Estimated by a model fitted to DFT

* zinc-blende GaAs, Zn_Ga-Zr_Ga complex: ML-estimated HSE06 binding energy at E_F = the conduction band's bottom 0.32 eV
* 3C-SiC, Al_Si substitutional defect as a nearest neighbour of one P atom in place of a host C atom: ML-HSE06 fixed-charge binding energy (q = 0) 0.52 eV
* α-quartz SiO2, first-neighbour pair formed by a single Na atom replacing Si and the N-on-O substitution: ML-HSE06 energy gain upon N_O(0) + Na_Si(0) → N_O–Na_Si(0) 3.61 eV
* monoclinic ZrO2 [P21/c], Te_O-V_Zr complex: ML-HSE06 (remark: shallow levels aren't counted) thermodynamic -2/-4 level above the valence band 3.36 eV
* HfO2 [Pca21], La atom occupying a Hf site paired with an O atom at an interstitial site: surrogate HSE06 neutral complex dissociation energy 0.83 eV
* diamond, Zr_C-V_C pair in charge state 0: estimated HSE06 diffusion barrier 9.47 eV
* B4 ZnO, Co interstitial in the first coordination shell of H at an interstitial site: surrogate HSE06 binding energy (positive if they attract) (between neutral defects) -0.33 eV
* α-Al2O3, Sn at an Al site paired with an O interstitial: estimated HSE06 Fermi-level-dependent binding energy at mid-gap 0.93 eV
* GeO2, interstitial Sb atoms, q = +5, α-quartz: estimated HSE06 rate-limiting migration barrier 1.75 eV
* rutile SnO2 [P42/mnm], substitutional Si on the Sn sublattice beside substitutional Li on the Sn sublattice: ML-estimated HSE06 binding energy of the complex formed via Li_Sn(-3) + Si_Sn(0) → Li_Sn–Si_Sn(-3) 0.42 eV
* h-BN [P63/mmc], complex of Be in place of one B atom and an O_i interstitial: ML-HSE06 (remark: shallow levels aren't counted) position of the +1/0 level above the VBM 0.45 eV
* HfZrO4, diffusing Fe interstitials carrying total charge +2, ordered ferroelectric: estimated HSE06 migration barrier 2.5 eV
* Sc2O3 [Ia-3], Cl on O moving with a neighbouring V_O carrying total charge +1, bixbyite: estimated r2SCAN migration barrier 2.97 eV
* Si, diffusing B interstitials carrying total charge +3, diamond-cubic: ML-HSE06 long-range migration barrier 0.56 eV
* β-Ga2O3, calcium replacing a gallium atom beside substitutional boron on the gallium sublattice: estimated HSE06 charge-neutral pair binding energy 0.91 eV
* rhombohedral LaAlO3, one Fe atom in place of a host La atom paired with a single In atom replacing La at nearest-neighbour distance: ML-HSE06 (remark: shallow levels aren't counted) transition level above valence band (0/-1) 2.6 eV